Machine-learning estimates for known or invented materials (not first-principles results).

| crystal | method | remark | DC dielectric constant |
|---|---|---|---|
| amorphous Al0.49Hf0.3Si0.21O1.627N0.086 | ML-r2SCAN meta-GGA | a learned potential made the glass | 10 |
| amorphous (Al2O3)0.527(ZrO2)0.412(TiO2)0.061 | ML-r2SCAN meta-GGA | a learned potential made the glass | 13 |
| amorphous Ge35Sb17S48 (at.%) | ML-r2SCAN meta-GGA | a learned potential made the glass | 18 |
| amorphous (HfO2)0.824(Sc2O3)0.1(B2O3)0.076 | ML-r2SCAN meta-GGA | a learned potential made the glass | 18 |